# Approximate values from a learned model for known or invented materials (not first-principles results)

formula	symmetry	case	functional	remark	result
tetragonal iron palladium (100)/tetragonal zirconium germanate (001) interface	-	-	ML-r²SCAN+rVV10 with HSE06 band edges	this method failed a lab check	electron barrier 1.20 eV
orthorhombic BiGaO$_3$ (001) on top of cubic potassium manganese fluoride (110)	-	-	ML-r²SCAN+rVV10	this method failed a lab check	work of separation 1.14 J/m²
calcium silver arsenide (CaAg$_3$As$_2$)	No. 12	neutral missing As atom, arsenic chemical potential at its upper limit	ML-r2SCAN	-	formation energy 0.88 eV
crystalline Sc$_3$Mn–amorphous hafnium oxide interface, with 2 interfacial O atoms per nm²	-	-	ML-r2SCAN	a learned potential made the glass	unrelaxed work of separation 4.25 J/m²